Estimated by a model fitted to DFT

The B$_{C}$–Si$_{C}$ pair in carbon (Fd$\bar{3}$m) was studied in estimated HSE06, where its E$_{b}$ (energy cost of separating the pair) for (B$_{C}$–Si$_{C}$)$^{-}$ from B$_{C}^{-}$ + Si$_{C}^{0}$ equals -1.37 eV.
The As$_{O}$–Ca$_{Zn}$ pair in zincite (zinc oxide) was studied in surrogate HSE06 (remark: shallow levels aren't counted), where its (+/2+) thermodynamic transition level above the valence band edge equals 0.53 eV.
Within ML-estimated HSE06, the Al$_{La}$–Be$_{Al}$ pair in rhombohedral lanthanum aluminate (R$\bar{3}$c) (remark: shallow levels aren't counted) is found to have a (0/+) thermodynamic transition level above the valence band edge of 0.82 eV.
Within ML-predicted HSE06, the N$_{O}$–Zn$_{Ga}$ pair in IGZO (P2/m) (ordered alloy) (remark: shallow levels aren't counted) is found to have a (−/3+) thermodynamic transition level above the valence band edge of 1.61 eV.